Output of a DFT surrogate (not simulated directly):

1. Ba2NF(10-14)/Ga2Te5(100) junction: ML-r²SCAN+rVV10 interface dipole -2.63 eV
2. Pnma LaScO3(001) on Pm-3m Ca3BiN(110): ML-r²SCAN+rVV10 interface dipole 0.49 eV
3. AlB2(0001)/MgTiO3(10-14) junction: ML-r²SCAN+rVV10 interface dipole 1.11 eV
4. La2Zr2O7(110)/hexagonal CdS(10-10) junction: ML-r²SCAN+rVV10 interface dipole -1.23 eV
5. ScAlN2(110) [wurtzite (10-10)]/Ca3BN3(110) junction: ML-r²SCAN+rVV10 interface dipole 0.99 eV
6. Sc2S3(001)/SnO2(110) junction: ML-r²SCAN+rVV10 interface dipole -0.79 eV
7. hexagonal Co(0001)/PbBr2(100) junction: ML-r²SCAN+rVV10 interface dipole -0.32 eV
8. trigonal La2O3(0001)/AgCuS(100) junction: ML-r²SCAN+rVV10 interface dipole -1.01 eV